{"formula": "rhombohedral potassium cadmium bromide (K4CdBr6)", "sg": "R-3m", "xc": "ML-r2SCAN", "modulus of rigidity (G) [GPa]": 8.1}
{"formula": "Pd2SnBi", "sg": "Pmmn", "case": "(031) surface", "xc": "ML-RPBE", "ΔE_O (RPBE) [eV]": 1.32}
{"formula": "amorphous Si10Sb67Te23", "xc": "ML-r2SCAN with HSE06's shift", "remark": "a learned potential made the glass; this method failed a lab check", "predicted optical band gap (Tauc) [eV]": 0.27}
{"formula": "rhombohedral Ba-Pt compound BaPt3", "sg": "R-3m", "xc": "ML-r2SCAN", "modulus of rigidity (G) [GPa]": 45.8}
{"formula": "(21-30)-oriented hexagonal Ce-Ga compound CeGa5 surface", "sg": "P6/mmm", "xc": "ML-r2SCAN+rVV10", "γ_surf [J m-2]": 0.94}
{"formula": "tetragonal ordered Mg0.5Zn0.5BeS2", "sg": "I-4", "xc": "ML-r2SCAN+rVV10", "effective mass of a hole (m*_h) [mₑ]": 0.95}
{"formula": "BaGe/Ge (111) contact", "xc": "ML-r2SCAN", "energy per unit interface area [J m-2]": 0.30}
{"formula": "orthorhombic lithium barium yttrium telluride (LiBaYTe3)", "sg": "Cmcm", "xc": "ML-HSEsol", "static dielectric constant ε_0": 14.2}
{"formula": "amorphous Si6As33Te61", "xc": "ML-r2SCAN+D3", "remark": "a learned potential made the glass", "E_form [eV atom⁻¹]": 0.10}
{"formula": "YHf3Ba2", "sg": "P6/mmm", "case": "(11-21) surface", "xc": "ML-r2SCAN", "γ_surf [J m-2]": 0.63}
{"formula": "(112)-oriented tetragonal Fe-Co compound FeCo8 surface", "sg": "I4/mmm", "xc": "ML-r2SCAN", "E_ad of O using r²SCAN [eV]": -0.60}
{"formula": "monoclinic Ti3Mn3V3Mo3C7", "sg": "Cc", "xc": "ML-r2SCAN, quasi-harmonic to first order", "average linear CTE at 300 K (r2SCAN) [×10⁻⁶ K⁻¹]": 6.0}
{"formula": "rhombohedral Y4Ti3Ge3S3O15", "sg": "R3", "case": "F_S", "xc": "ML-r2SCAN with HSE06 band edges", "remark": "further charges may be stable", "(+1/0) donor level above the valence band [eV]": 2.62}
{"formula": "monoclinic Y2SnSb6O19", "sg": "P2_1", "xc": "ML-r2SCAN", "clamped-ion dielectric permittivity ε(∞)": 4.33}
{"formula": "(10-11)-oriented hexagonal Y-Ni-Ir compound YNi2Ir surface", "sg": "P6_3/mmc", "xc": "ML-r2SCAN+rVV10", "WF [eV]": 3.51}
{"formula": "SnSe2 (0001)/AlInAs2 (001) [zincblende (100)] stack", "xc": "ML-r2SCAN+rVV10 with HSE06 band edges", "valence band offset E_v(SnSe2) − E_v(AlInAs2) [eV]": -0.85}